Formula; Space group; Theory; Remark; Result
LuIn2CrO6; R3, #146; ML-r²SCAN+U; -; valence-band hole effective mass 5.9 m₀
GaAs0.9375Sb0.0625/GaAs0.875Sb0.125 on InAs(001); -; ML-HSE06+SOC; this method failed a lab check; conduction band offset (second layer relative to the first layer) 0.04 eV